Learned estimates of DFT results for known or invented materials (not first-principles results):

When tetragonal PuPt₂Si₂ in P4/nmm is calculated with ML-r2SCAN, the Poisson's ratio is 0.355.
We ran ML-r2SCAN+U+rVV10 on Mn3TiO8 in R-3m and found that its Poisson's ratio is 0.243.
When orthorhombic Sr₄GaSi₃ in Pmm2 is calculated with ML-r2SCAN, the Poisson's ratio is 0.194.
We ran ML-r2SCAN on cubic Pd₂In₂O₇ in Fd3̄m and found that its Poisson's ratio is 0.289.